Estimates from a network trained on simulations for real and hypothetical materials:

Crystal & Functional & Remark & Electron barrier [eV] \\
\hline
Ga2AsP–a-Nb0.6Sc0.4O1.8N0.2 interface & ML-r2SCAN with hybrid band edges & a learned potential made the glass; this method failed a lab check & 0.34 \\
amorphous Ga0.9Zn0.1O1.45 on GaAs & ML-r2SCAN with hybrid band edges & a learned potential made the glass; this method failed a lab check & -0.18 \\
amorphous Ta0.8Ti0.2O2.4 on monolayer WS2 & ML-r2SCAN with hybrid band edges & a learned potential made the glass; this method failed a lab check & 0.51 \\
amorphous Si1O1.71N0.19 on Ge & ML-r2SCAN with hybrid band edges & a learned potential made the glass; this method failed a lab check & 4.21 \\
Si–a-AlTaO4 interface & ML-r2SCAN with hybrid band edges & a learned potential made the glass; this method failed a lab check & 0.90 \\
Si3Ge–a-In0.8Si0.2O1.6 interface & ML-r2SCAN with hybrid band edges & a learned potential made the glass; this method failed a lab check & -0.77 \\
amorphous Sn0.8Si0.2O1.71N0.19 on 4H-SiC & ML-r2SCAN with hybrid band edges & a learned potential made the glass; this method failed a lab check & -1.46 \\
InAlAs2–a-Sc0.6Ta0.4O1.9 interface & ML-r2SCAN with hybrid band edges & a learned potential made the glass; this method failed a lab check & 1.45 \\